Output of a DFT surrogate for materials that may not exist (not calculations):

ML-DFT-r2SCAN predicts that BaCuPb in P6_3mc, #186 has a lowest plasma frequency of 1.73 eV.

ML-DFT-r2SCAN gives GdCuIn2 in P4/nmm, #129 a lowest plasma frequency of 3.26 eV.

ML-DFT-r2SCAN predicts that ScPd4Au4 in I4/mmm, #139 has a lowest plasma frequency of 4.90 eV.

ML-r2SCAN+U gives CoSbO2 in R-3m a lowest plasma frequency of 1.26 eV.